* tetragonal WVSi2 (space group I4mm): ML-DFT-r2SCAN formation enthalpy -0.32 eV/atom
* orthorhombic MoPd3Te8 (010) (space group Pmma): an ML model of the study of adsorption in HSE06+D4 (starting from r2SCAN+rVV10's structures) O adsorption energy (HSE06+D4) 2.03 eV
* β-(Al0.75Ga0.25)2O3/β-(Al0.75In0.25)2O3 heterojunction, coherently strained to (010)-oriented β-Ga2O3: an ML model of a dielectric-dependent hybrid + SOC (remark: this method failed a lab check) ΔE_c (β-Al1.5In0.5O3 relative to β-Al1.5Ga0.5O3) -0.66 eV
* Li6MgZnSe10 (space group P21/c): ML-DFT-HSE06 estimated energy gap 1.95 eV
* hexagonal Ti2NZn6 (space group P6/mmm): ML-DFT-r2SCAN ħω_p 3.67 eV
* Na8As2Se (space group C2/m): ML-r2SCAN+rVV10 shear modulus 14.3 GPa
* amorphous Au oxynitride with 38% N: ML-DFT-r2SCAN (remark: a learned potential made the glass) static relative permittivity ε_r 16.3
* hexagonal Ni6Y2Ca (space group P6/mmm): ML-DFT-r2SCAN bulk modulus B_0 103 GPa